Estimates from a network trained on simulations for real and hypothetical materials (not calculations).

[ML-r2SCAN meta-GGA] amorphous La–Si–O–N (22.1 at.% La, 16.7 at.% Si, 50.8 at.% O and 10.4 at.% N) (remark: a learned potential made the glass): estimated electronic gap counting tail states = 3.48 eV
[ML-r2SCAN meta-GGA] amorphous Si–Y–Ti–O–N (19 at.% Si, 18.6 at.% Y, 2 at.% Ti, 41.7 at.% O and 18.7 at.% N) (remark: a learned potential made the glass): estimated electronic gap counting tail states = 2.75 eV
[ML-HSE06 hybrid DFT] amorphous GeSiSe (atomic ratio Ge:Si:Se = 22:62:16) (remark: a learned potential made the glass): estimated band gap E_g excluding band-tail states = 1.90 eV
[ML-HSE06 hybrid DFT] amorphous Si3Te7 (remark: a learned potential made the glass): estimated band gap E_g excluding band-tail states = 1.77 eV
[ML-r2SCAN meta-GGA] amorphous As75Ta25 oxynitride with 14% N (remark: a learned potential made the glass): estimated electronic gap counting tail states = 2.68 eV
[ML-HSE06 hybrid DFT] amorphous Si–La–O–N (26.3 at.% Si, 10.7 at.% La, 51.7 at.% O and 11.3 at.% N) (remark: a learned potential made the glass): estimated electronic gap counting tail states = 4.70 eV
[ML-r2SCAN+D3] amorphous Si37Sb10Te53 (at.%) (remark: a learned potential made the glass): estimated band gap E_g excluding band-tail states = 1.28 eV
[ML-r2SCAN meta-GGA] amorphous Si24.3Sc8.3Ti2.1O65.3 (remark: a learned potential made the glass): estimated electronic gap counting tail states = 3.66 eV
[ML-HSE06 hybrid DFT] amorphous GaSe (atomic ratio Ga:Se = 22:78) (remark: a learned potential made the glass): estimated band gap E_g excluding band-tail states = 1.85 eV
[ML-r2SCAN meta-GGA] amorphous Si18.6Ta11.5Sr1.9O67.9 (remark: a learned potential made the glass): estimated electronic gap counting tail states = 3.96 eV
[ML-r2SCAN+D3] amorphous GeAsSbTeS (atomic ratio Ge:As:Sb:Te:S = 16:16:27:34:7) (remark: a learned potential made the glass): estimated band gap E_g excluding band-tail states = 1.04 eV
[ML-HSE06 hybrid DFT] amorphous AsSbTeSe (atomic ratio As:Sb:Te:Se = 46:14:37:3) (remark: a learned potential made the glass): estimated band gap E_g excluding band-tail states = 1.35 eV
[ML-r2SCAN+D3] amorphous Ge30Y8Te62 (remark: a learned potential made the glass): estimated band gap E_g excluding band-tail states = 1.02 eV
[ML-HSE06 hybrid DFT] amorphous Mg49Si36La15 oxide (remark: a learned potential made the glass): estimated electronic gap counting tail states = 5.43 eV
[ML-r2SCAN meta-GGA] amorphous Si28.5Y2.8Mg2.1La1.4O65.3 (remark: a learned potential made the glass): estimated electronic gap counting tail states = 4.63 eV
[ML-HSE06 hybrid DFT] amorphous Si–Sr–Y–O–N (23.9 at.% Si, 11.6 at.% Sr, 5.8 at.% Y, 39.9 at.% O and 18.8 at.% N) (remark: a learned potential made the glass): estimated electronic gap counting tail states = 4.23 eV
[ML-HSE06 hybrid DFT] amorphous La44Si39Al17 oxide (remark: a learned potential made the glass): estimated electronic gap counting tail states = 5.64 eV
[ML-r2SCAN meta-GGA] amorphous Mg27.5Al11.1Si5.8O55.7 (remark: a learned potential made the glass): estimated electronic gap counting tail states = 3.75 eV
[ML-HSE06 hybrid DFT] amorphous GaSiS (atomic ratio Ga:Si:S = 17:9:74) (remark: a learned potential made the glass): estimated band gap E_g excluding band-tail states = 2.66 eV
[ML-HSE06 hybrid DFT] amorphous Si–Ti–O–N (21 at.% Si, 15.8 at.% Ti, 42.3 at.% O and 20.9 at.% N) (remark: a learned potential made the glass): estimated electronic gap counting tail states = 2.95 eV
[ML-HSE06 hybrid DFT] amorphous Al22.6Si11.3Sc3.8O62.3 (remark: a learned potential made the glass): estimated electronic gap counting tail states = 5.56 eV
[ML-HSE06 hybrid DFT] amorphous As83Sr17 oxide (remark: a learned potential made the glass): estimated electronic gap counting tail states = 4.28 eV
[ML-HSE06 hybrid DFT] amorphous Si–Ta–O–N (33.7 at.% Si, 3.3 at.% Ta, 37.8 at.% O and 25.2 at.% N) (remark: a learned potential made the glass): estimated electronic gap counting tail states = 3.43 eV
[ML-HSE06 hybrid DFT] amorphous SiAsTeSe (atomic ratio Si:As:Te:Se = 17:35:7:41) (remark: a learned potential made the glass): estimated band gap E_g excluding band-tail states = 2.20 eV
[ML-HSE06 hybrid DFT] amorphous Al21.9Mg15.6Si4.6O57.8 (remark: a learned potential made the glass): estimated electronic gap counting tail states = 4.97 eV
[ML-HSE06 hybrid DFT] amorphous GeSbS (atomic ratio Ge:Sb:S = 22:10:68) (remark: a learned potential made the glass): estimated band gap E_g excluding band-tail states = 2.95 eV
[ML-HSE06 hybrid DFT] amorphous Si30.5Mg2.1Al1.7O65.7 (remark: a learned potential made the glass): estimated electronic gap counting tail states = 6.02 eV
[ML-HSE06 hybrid DFT] amorphous Al18.2Si14.1La4.8O62.8 (remark: a learned potential made the glass): estimated electronic gap counting tail states = 5.56 eV
[ML-r2SCAN+D3] amorphous GeSbSe (atomic ratio Ge:Sb:Se = 17:15:68) (remark: a learned potential made the glass): estimated band gap E_g excluding band-tail states = 1.65 eV
[ML-r2SCAN+D3] amorphous SiTeSe (atomic ratio Si:Te:Se = 23:9:68) (remark: a learned potential made the glass): estimated band gap E_g excluding band-tail states = 1.84 eV
[ML-r2SCAN meta-GGA] amorphous Sb65La35 oxynitride with 22% N (remark: a learned potential made the glass): estimated electronic gap counting tail states = 2.41 eV
[ML-r2SCAN+D3] amorphous Ge15Si15Ga7S63 (remark: a learned potential made the glass): estimated band gap E_g excluding band-tail states = 2.41 eV